tetragonal Ag2ZnBiO6 (space group I4/m, tetragonal) by ML-DFT (r2SCAN) → absorptive part ε2 of the interband dielectric function averaged from 800 to 2500 nm 7
tetragonal La3Ba2Fe (space group P4/mmm, tetragonal) by ML-DFT (r2SCAN) → absorptive part ε2 of the interband dielectric function averaged from 800 to 2500 nm 35
monoclinic Ba3Fe2As4 (space group C2/m, monoclinic) by ML-r²SCAN+rVV10 → absorptive part ε2 of the interband dielectric function averaged from 800 to 2500 nm 9
orthorhombic Dy2Al3Ge5 (space group Ibam, orthorhombic) by ML-DFT (r2SCAN) → absorptive part ε2 of the interband dielectric function averaged from 800 to 2500 nm 41